Surrogate-model predictions

Within estimated r2SCAN meta-GGA, vacancy-assisted diffusion of substitutional phosphorus on arsenic sites in zinc-blende AlAs (1+ charge state) is found to have a migration barrier of 2.52 eV.

A silver atom occupying an indium lattice site next to a sulfur atom occupying an oxygen lattice site in GaInO₄Zn (P2/m, #10) (ordered alloy) was studied in estimated HSE06 hybrid DFT, where its binding energy (positive if they attract) (between neutral defects) equals 2.13 eV.

Within ML-estimated HSE06 hybrid DFT, F on C's site next to S on C's site in C (Fd-3m) (remark: shallow levels aren't counted) is found to have a transition level above valence band (+3/+2) of 0.03 eV.

Diffusion of interstitial arsenic in 4H-CSi (3+ charge state) was studied in ML-estimated r2SCAN meta-GGA, where its migration barrier equals 2.6 eV.

A lithium atom occupying a gallium lattice site next to a vacant gallium site in wurtzite GaN (P6₃mc, #186) was studied in ML-HSE06 hybrid DFT (remark: shallow levels aren't counted), where its transition level above valence band (-2/-3) equals 2.37 eV.

Within ML-estimated HSE06 hybrid DFT, diffusion of interstitial bromine in bulk 2H-MoS₂ (3+ charge state) is found to have a migration barrier of 1.06 eV.

Within surrogate HSE06 hybrid DFT, an arsenic atom occupying a boron lattice site next to nitrogen on the boron site in h-BN (remark: shallow levels aren't counted) is found to have a transition level above valence band (+1/0) of 2.73 eV.

Within ML-estimated r2SCAN meta-GGA, diffusion of interstitial strontium in bixbyite In₂O₃ (2+ charge state) is found to have a migration barrier of 1.65 eV.

Carbon on a lattice site next to niobium on a lattice site in diamond cubic Si (Fd3̄m, #227) was studied in estimated HSE06 hybrid DFT (remark: shallow levels aren't counted), where its transition level below conduction band (+1/0) equals 0.54 eV.

B on Mg's site next to Be on Mg's site in MgO (Fm-3m) was studied in estimated HSE06 hybrid DFT, where its binding energy (positive if they attract) (B_Mg(-1) + Be_Mg(0) → B_Mg–Be_Mg(-1)) equals 1.8 eV.

Within ML-HSE06 hybrid DFT, a lanthanum atom occupying a gallium lattice site next to a phosphorus atom occupying a gallium lattice site in zinc-blende AsGa is found to have a binding energy (positive if they attract) (La_Ga(0) + P_Ga(0) → La_Ga–P_Ga(0)) of 0.39 eV.

Within estimated HSE06 hybrid DFT, an aluminum atom occupying a hafnium lattice site next to a cadmium atom occupying a zirconium lattice site in HfO₄Zr (Pc, #7) (ordered alloy) (remark: shallow levels aren't counted) is found to have a transition level above valence band (0/-1) of 0.96 eV.

A copper atom occupying a hafnium lattice site next to a sodium atom occupying a hafnium lattice site in monoclinic HfO₂ (P2₁/c, #14) was studied in ML-predicted HSE06 hybrid DFT (remark: shallow levels aren't counted), where its transition level above valence band (0/-1) equals 0.82 eV.

Diffusion of interstitial tungsten in ordered zinc-blende As₂GaIn (neutral charge state) was studied in estimated r2SCAN meta-GGA, where its migration barrier equals 0.91 eV.

Within estimated HSE06 hybrid DFT, an iron atom occupying an aluminum lattice site next to a nitrogen atom occupying an oxygen lattice site in alpha-Al₂O₃ is found to have a binding energy (positive if they attract) (Fe_Al(0) + N_O(0) → Fe_Al–N_O(0)) of 0.58 eV.

A carbon atom occupying a zirconium lattice site next to a gallium atom occupying a zirconium lattice site in monoclinic O₂Zr (P2₁/c, #14) was studied in surrogate HSE06 hybrid DFT (remark: shallow levels aren't counted), where its transition level above valence band (+3/+2) equals 0.45 eV.

Within estimated HSE06 hybrid DFT, a sulfur atom occupying an oxygen lattice site next to a vacant lanthanum site in rhombohedral AlLaO₃ is found to have a binding energy (positive if they attract) (between neutral defects) of 4.97 eV.

Within ML-predicted HSE06 hybrid DFT, a silver atom occupying a silicon lattice site next to a germanium atom occupying a silicon lattice site in alpha-quartz O₂Si (remark: shallow levels aren't counted) is found to have a transition level above valence band (-2/-3) of 4.31 eV.

A fluorine atom occupying an oxygen lattice site next to a phosphorus atom occupying a tin lattice site in α-OSn (P4/nmm, #129) was studied in estimated HSE06 hybrid DFT (remark: shallow levels aren't counted), where its transition level above valence band (+2/0) equals 0.27 eV.

Mo migration by the interstitial mechanism in HfSiO4 (I41/amd) (zircon-type, charge +6) was studied in estimated r2SCAN meta-GGA, where its migration barrier equals 1.78 eV.

Diffusion of interstitial silicon in zinc-blende GaSb (2+ charge state) was studied in surrogate r2SCAN meta-GGA, where its migration barrier equals 0.91 eV.

Ca on Ga's site next to Sb on Ga's site in β-Ga2O3 (C2/m) was studied in ML-estimated HSE06 hybrid DFT, where its binding energy (positive if they attract) (Ca_Ga(-1) + Sb_Ga(+2) → Ca_Ga–Sb_Ga(+1)) equals 0.91 eV.

A carbon atom occupying a phosphorus lattice site next to a fluorine atom occupying a phosphorus lattice site in zinc-blende GaP (F4̄3m, #216) was studied in ML-predicted HSE06 hybrid DFT, where its binding energy (positive if they attract) (Fermi level at the valence band's top) equals 0.82 eV.

Within surrogate HSE06 hybrid DFT, a gallium atom occupying a nitrogen lattice site next to a hafnium atom occupying an aluminum lattice site in w-AlN (remark: shallow levels aren't counted) is found to have a transition level above valence band (0/-1) of 3.84 eV.